Please note that all values here are machine-learned estimates of the indicated method's results, not actual calculations or measurements. Some random noise has been added.

According to ML-predicted HSE, the total binding energy (neutral cluster relative to all its separate neutral parts, positive if bound) for a complex of one vacancy and one Sb and one Al on adjoining lattice sites in Si (silicon) equals 3.52 eV.
In ML-predicted HSE, the Eb (positive means attraction) for neutral defects associated with the Au–Zr complex (Auᵢ–Zr_Ge) in diamond-cubic germanium is 2.4 eV.
System: a vacancy decorated with one C and one P on adjacent substitutional sites in Si-I; functional: ML-predicted HSE; total binding energy (fully separated minus clustered, neutral charge states throughout): 2.24 eV.
In this work, the total complex binding energy (summed formation energies of the neutral constituents minus that of the neutral cluster) for a monovacancy with two Se and two Bi substituted in its first shell in diamond-cubic germanium at the ML-predicted HSE level is 8.0 eV.
When the Ga2Be2V cluster in α-Ge is treated with ML-predicted HSE, the overall cluster binding energy (all species neutral, positive when more stable than the fully separated parts) is 1.9 eV.
For the defect in diamond-cubic Ge (Fd-3m) made by adding interstitial Cl to the Mg2V cluster (remark: all defects neutral), ML-predicted HSE gives the stepwise interstitial binding energy as 3.2 eV.
In this work, the interstitial trapping energy (energy before capture minus energy after, neutral charge states throughout) for the defect in diamond cubic Si made by adding the Zr interstitial to a vacancy whose nearest neighbours include three S at the ML-predicted HSE level is about 2.3 eV.
